Machine-learning estimates, not calculations

Compound, Symmetry, Case, Theory, Remark, Result
monoclinic HfO2, -, substitutional lutetium on the hafnium sublattice next to sodium in place of one hafnium atom, estimated HSE06, shallow levels aren't counted, ε(-2/-4) − E_V 2.02 eV
4H-SiC, P63mc, Ag_C-Mn_i pair, surrogate HSE06, shallow levels aren't counted, transition level above valence band (-1/-2) 2.57 eV